IGZO glass (Ga:Zn:In = 50:33:17)
functional: ML-r2SCAN+rVV10
remark: a learned potential made the glass
ΔE_form: -1.83 eV/atom

(111)-oriented monoclinic Nd2CaTiO6 surface (P2_1/c, monoclinic)
functional: ML-r2SCAN+rVV10
remark: 4f levels left out
IP: 5.92 eV